Surrogate-model predictions

According to ML-predicted HSE06, In on C's site next to O on C's site in 4H-SiC has a charge-conserving binding energy for In_C(-1) + O_C(0) → In_C–O_C(-1) of 1.35 eV.
According to ML-predicted HSE06, the W_Zr-Li_i complex in monoclinic ZrO2 has an association energy for W_Zr(-1) + Li_i(0) → W_Zr–Li_i(-1) of 0.57 eV.
At the surrogate HSE06 level, Mo on Hf's site next to P on O's site in monoclinic HfO2 in P21/c (remark: shallow levels aren't counted) shows a transition level above valence band (+7/+5) of 1.48 eV.
At the surrogate HSE06 level, one P atom in place of a host O atom adjacent to substitutional Zn on the Si site in quartz (SiO2) in P3221 (remark: shallow levels aren't counted) shows a position of the +4/+3 level above the VBM of 0.11 eV.
At the surrogate DFT-HSE06 level, zinc-site lithium adjacent to vanadium in an interstitial position in ZnGaInO4 in P2/m, No. 10 (alloy with ordered site occupancy) shows a binding energy (energy cost of separating the pair) for Li_{Zn} (q = -1) + vanadium_{i} (q = +1) ⇌ (Li_{Zn}–vanadium_{i}) (q = 0) of 0.88 eV.
At the ML-predicted r2SCAN level, Ru interstitial with charge +3 in HfSiO4 in I41/amd (zircon-type) shows a migration barrier of 1.47 eV.
At the ML-estimated HSE06 level, substitutional Ti on the Ga sublattice paired with a H atom at an interstitial site in wurtzite GaN (remark: shallow levels aren't counted) shows a +2/0 level below the conduction band minimum of 1.15 eV.
At the ML-estimated HSE06 level, the Mn interstitial and interstitial K side by side in silicon shows a reaction energy gain for K_i(+1) + Mn_i(+1) → K_i–Mn_i(+2) of 0.01 eV.
At the estimated HSE06 level, a complex of a Ca_Al substitution and Fe on the Al site in alpha-Al2O3 (remark: shallow levels aren't counted) shows a transition level for +1/0 relative to the VBM of 0.97 eV.
According to ML-estimated HSE06, Sc on In's site next to interstitial vanadium (V, which isn't a vacancy) in bixbyite In2O3 in Ia-3 has an E_b (Sc_In^0 + vanadium_i^2+ ⇌ (Sc_In-vanadium_i)^2+, energy cost of separating the pair) of 0.25 eV.
At the surrogate HSE06 level, substitutional Re on the Si site and a single Y atom replacing Si on neighbouring sites in Si2N2O in Cmc21 shows a complex binding energy, Re_Si(-1) + Y_Si(-1) → Re_Si–Y_Si(-2) of -0.23 eV.
At the estimated HSE06 level, a complex of substitutional Si on the Al sublattice and a Mn interstitial in wurtzite AlN shows a charge-conserving binding energy for Si_Al(+1) + Mn_i(-1) → Si_Al–Mn_i(0) of 1.06 eV.